Q: What does ML-RPBE give for the (001) Ag3ON3 surface (I-4, no. 82)?
A: The DFT (RPBE) adsorption energy for C* is 3.89 eV.

Task: estimate the ML-RPBE result for the (110) surface of InAgAl (Cmcm).
Answer: DFT (RPBE) adsorption energy for Cl* -1.02 eV

Task: estimate the ML-r2SCAN meta-GGA result for the (100) Nb3Mo3AlSn surface (Pmm2, no. 25).
Answer: r2SCAN-calculated adsorption energy E_ads for OH -1.81 eV

Q: What does ML-RPBE give for the (211) body-centered cubic nickel surface?
A: The DFT (RPBE) adsorption energy for O* is 0.08 eV.

Q: What does ML-RPBE give for the (301) surface of Li8Al (I4/mmm)?
A: The DFT (RPBE) adsorption energy for H* is -0.54 eV.

Task: estimate the ML-RPBE result for the (001) Cd2IrO4 surface (I41/acd, no. 142).
Answer: DFT (RPBE) adsorption energy for H* -0.71 eV

Q: What does ML-RPBE give for the (010) Co6Zn5Ge surface (Cmmm, no. 65)?
A: The RPBE adsorption energy of CH3 is 0.81 eV.

Q: What does ML-RPBE give for the (010) surface of OsIr (Pnma)?
A: The RPBE adsorption energy of OH is 0.12 eV.